## a-SiO2/a-HfO2 (oxide layer: 75% Sc + 25% Sn)
ML-r²SCAN results
remark: a learned potential made the glass; this method failed a lab check; the HfO2 is largely crystalline
threshold shift: -0.15 V

## a-SiO2/a-HfO2 (oxide layer: 75% Ca + 25% V)
ML-r²SCAN results
remark: a learned potential made the glass; this method failed a lab check; the HfO2 is largely crystalline
threshold shift: -0.66 V

## amorphous SiO2/HfO2 with an oxide layer of 75% Ga and 25% Po
ML-r²SCAN results
remark: a learned potential made the glass; this method failed a lab check; the HfO2 is largely crystalline
threshold shift: -0.29 V

## amorphous SiO2/HfO2 with an oxide layer of 50% Gd and 50% U
ML-r²SCAN results
remark: a learned potential made the glass; this method failed a lab check; the HfO2 is largely crystalline
threshold shift: -0.23 V

## a-SiO2/a-HfO2 interface with Ca–Sc oxide interlayer (cation ratio 50:50, total cation dose 10.9×10¹⁴ cm⁻²)
ML-r²SCAN results
remark: a learned potential made the glass; this method failed a lab check; the HfO2 is largely crystalline
threshold shift: -0.52 V

## amorphous SiO2/HfO2 with an oxide layer of 50% Lu and 50% Nb
ML-r²SCAN results
remark: a learned potential made the glass; this method failed a lab check; the HfO2 is largely crystalline
threshold shift: -0.07 V

## a-SiO2/a-HfO2 (oxide layer: 75% Tb + 25% Y)
ML-r²SCAN results
remark: a learned potential made the glass; this method failed a lab check; the HfO2 is largely crystalline
threshold shift: -0.41 V

## amorphous SiO2/HfO2 with an oxide layer of P, at 3.6×10¹⁴ cations/cm²
ML-r²SCAN results
remark: a learned potential made the glass; this method failed a lab check; the HfO2 is largely crystalline
threshold shift: -0.48 V